README: all listed values are machine-learned estimates of what the stated method would give and should not be cited as calculations or measurements. Some random noise has been added.

Our ML-r2SCAN+rVV10 estimate of the impurity-modified work of separation for a film of Pd(111) on VB(111) (CrB type) with C at a dose of 6.7e14 cm^-2 at the interface (remark: this method has passed no lab check, and failed one on pairs that react) is 3.5 J m-2.
Here the work of separation for Al(001) on Mo2C(110) (ζ-Fe2N type) with 11.7 atoms of Si per square nanometre trapped beneath the film (remark: this method has passed no lab check, and failed one on pairs that react) is given by ML-r2SCAN+rVV10 as 1.8 J m-2.
This section concerns NiAl(110) in contact with TiC(110) (rock salt type) across an interface containing N at a dose of 6.3e14 cm^-2 (remark: not checked against measurements), whose relaxed work of adhesion in ML-r²SCAN is 3.0 J m-2.
Modelling Ta-terminated Ta2AlC(0001) (211 MAX type) coated with Pb(111), with 12.3 atoms of F per square nanometre at the boundary (remark: this method has passed no lab check, and failed one on pairs that react) with ML-r2SCAN+rVV10, one finds that the relaxed separation energy per unit area is about 0.60 J m-2.
Result for Ag(001) bonded to Sc2O3(110) (bixbyite type) with O impurities at 8.1e14 cm⁻² in between (remark: this method failed a lab check: a work of adhesion's change between two substrates), ML-r2SCAN+rVV10 level, relaxed interfacial work of separation: 1.07 J m-2.
